Machine-learning estimates, not calculations

We ran estimated HSE06 on a defect pair of a Hf-for-Si substitution and interstitial F in 3C-SiC (space group F-43m, no. 216) and found that its binding energy Eb (> 0 is attractive) for (Hf_Si–F_i)^+ from Hf_Si^0 + F_i^+ is 0.89 eV.
We ran ML-estimated HSE06 on a defect pair of a Ge-for-Si substitution and interstitial Cu in hafnon (HfSiO4) and found that its binding energy Eb (> 0 is attractive) for (Ge_Si–Cu_i)^3- from Ge_Si^2- + Cu_i^- is 0.14 eV.
We ran ML-predicted HSE06 on a defect pair of a Ca-for-Sn substitution and a Sb-for-Sn substitution in cassiterite (SnO2) and found that its binding energy Eb (> 0 is attractive) for EF = Ev + Eg/2 is 1.01 eV.
When a defect pair of a Ba-for-Hf substitution and a Ca-for-Hf substitution in ordered Hf0.5Zr0.5O2 (space group Pc, no. 7) (an ordered alloy) is calculated with ML-estimated HSE06, the binding energy Eb (> 0 is attractive) for (Ba_Hf–Ca_Hf)^2- from Ba_Hf^0 + Ca_Hf^2- is 0.52 eV.
When a defect pair of an As-for-N substitution and a Se-for-N substitution in w-AlN is calculated with surrogate HSE06, the binding energy Eb (> 0 is attractive) for (As_N–Se_N)^+ from As_N^0 + Se_N^+ is 0.03 eV.
When a defect pair of a B-for-Ge substitution and a Pt-for-Ge substitution in zinc-blende Si0.5Ge0.5 (space group F-43m, no. 216) (an ordered alloy) is calculated with surrogate HSE06, the binding energy Eb (> 0 is attractive) for p-type limit, EF = Ev is 0.28 eV.
We ran ML-HSE06 on a defect pair of a Sc-for-Ga substitution and interstitial Cu in beta-Ga2O3 and found that its binding energy Eb (> 0 is attractive) for neutral defects is 0.14 eV.
We ran estimated HSE06 on a defect pair of interstitial Co and interstitial Fe in Ge-I and found that its binding energy Eb (> 0 is attractive) for (Co_i–Fe_i)^2+ from Co_i^+ + Fe_i^+ is -0.07 eV.
When a defect pair of an As-for-O substitution and an Y-for-Zr substitution in monoclinic ZrO2 is calculated with ML-estimated HSE06, the binding energy Eb (> 0 is attractive) for (As_O–Y_Zr)^+ from As_O^2+ + Y_Zr^- is 0.67 eV.
We ran estimated HSE06 on a defect pair of a Nb-for-W substitution and a Ti-for-W substitution in tungstenite (WS2) (space group P63/mmc, no. 194) and found that its binding energy Eb (> 0 is attractive) for n-type limit, EF = Ec is -1.2 eV.
We ran surrogate HSE06 on a defect pair of a Cu-for-Mo substitution and an Y-for-Mo substitution in molybdenite (MoS2) (space group P63/mmc, no. 194) and found that its binding energy Eb (> 0 is attractive) for (Cu_Mo–Y_Mo)^3- from Cu_Mo^- + Y_Mo^2- is 0.15 eV.
We ran ML-estimated HSE06 on a defect pair of a Cu-for-Sn substitution and a N-for-O substitution in α-SnO (space group P4/nmm, no. 129) and found that its binding energy Eb (> 0 is attractive) for neutral defects is 0.77 eV.
We ran surrogate HSE06 on a defect pair of a Cl-for-O substitution and a Na-for-Al substitution in rhombohedral LaAlO3 (space group R-3c, no. 167) and found that its binding energy Eb (> 0 is attractive) for neutral defects is 5.2 eV.
When a defect pair of a Ba-for-B substitution and interstitial Ni in BN (space group F-43m, no. 216) is calculated with estimated HSE06, the binding energy Eb (> 0 is attractive) for n-type limit, EF = Ec is 0.61 eV.
We ran ML-HSE06 on a defect pair of interstitial N and interstitial O in zinc-blende CdTe and found that its binding energy Eb (> 0 is attractive) for (N_i–O_i)^+ from N_i^+ + O_i^0 is 0.62 eV.
We ran ML-predicted HSE06 on a defect pair of interstitial K and interstitial Li in Si-I and found that its binding energy Eb (> 0 is attractive) for EF = Ev + Eg/2 is -0.27 eV.
We ran estimated HSE06 on a defect pair of a Zr-for-Hf substitution and interstitial Na in monoclinic HfO2 (space group P21/c, no. 14) and found that its binding energy Eb (> 0 is attractive) for (Zr_Hf–Na_i)^0 from Zr_Hf^0 + Na_i^0 is 0.33 eV.
When a defect pair of a Fe-for-Al substitution and interstitial Fe in corundum (Al2O3) is calculated with estimated HSE06, the binding energy Eb (> 0 is attractive) for neutral defects is 2.12 eV.
When a defect pair of a Cd-for-Si substitution and a Sn-for-Si substitution in α-quartz SiO2 (space group P3221, no. 154) is calculated with ML-HSE06, the binding energy Eb (> 0 is attractive) for neutral defects is 0.52 eV.
When a defect pair of a Be-for-In substitution and a P-for-As substitution in CuAu-type In0.5Ga0.5As (an ordered alloy) is calculated with ML-estimated HSE06, the binding energy Eb (> 0 is attractive) for (Be_In–P_As)^- from Be_In^- + P_As^0 is -0.08 eV.
We ran ML-predicted HSE06 on a defect pair of a Na-for-Ti substitution and a S-for-O substitution in antiferrodistortive SrTiO3 and found that its binding energy Eb (> 0 is attractive) for (Na_Ti–S_O)^5+ from Na_Ti^- + S_O^6+ is 1.82 eV.
When a defect pair of a Ba-for-Zn substitution and a Sn-for-Zn substitution in wurtzite ZnO is calculated with surrogate HSE06, the binding energy Eb (> 0 is attractive) for (Ba_Zn–Sn_Zn)^2+ from Ba_Zn^0 + Sn_Zn^2+ is 0.08 eV.
We ran ML-HSE06 on a defect pair of a Mg-for-Sc substitution and a Na-for-Sc substitution in cubic Sc2O3 and found that its binding energy Eb (> 0 is attractive) for neutral defects is 0.85 eV.
When a defect pair of a Ge-for-W substitution and a S-for-Se substitution in 2H-WSe2 (space group P63/mmc, no. 194) is calculated with estimated HSE06, the binding energy Eb (> 0 is attractive) for (Ge_W–S_Se)^- from Ge_W^- + S_Se^0 is 0.04 eV.